ML estimates for materials that may not exist

ML-r2SCAN meta-GGA run on a-W-B-Hf (14 at.% B and 7 at.% Hf, balance W) (remark: a learned potential made the glass) finished: density = 16.65 g/cm³
ML-r2SCAN+rVV10 run on melt-quenched amorphous Te-Se-Ga-Sb (28 at.% Se, 12 at.% Ga and 8 at.% Sb, balance Te) (remark: a learned potential made the glass) finished: density = 5.39 g/cm³
ML-r2SCAN+rVV10 run on amorphous Al36B30P20Mg14 oxide (remark: a learned potential made the glass) finished: density = 2.53 g/cm³
ML-r2SCAN+rVV10 run on melt-quenched amorphous Si30.9Al5.9O48.7N14.6 (remark: a learned potential made the glass) finished: density = 2.55 g/cm³
ML-r2SCAN+rVV10 run on melt-quenched amorphous boron phosphorus silicon oxide (B0.71P0.17Si0.12O1.73) (remark: a learned potential made the glass) finished: density = 2.09 g/cm³
ML-r2SCAN+rVV10 run on amorphous B67Ge21Cu12 oxide (remark: a learned potential made the glass) finished: density = 2.64 g/cm³
ML-r2SCAN+rVV10 run on melt-quenched amorphous Si-doped GeO2 (10 cation % Si) (remark: a learned potential made the glass) finished: density = 3.46 g/cm³
ML-r2SCAN+rVV10 run on melt-quenched amorphous Te-Sb-Se-Zn (24 at.% Sb, 16 at.% Se and 5 at.% Zn, balance Te) (remark: a learned potential made the glass) finished: density = 5.67 g/cm³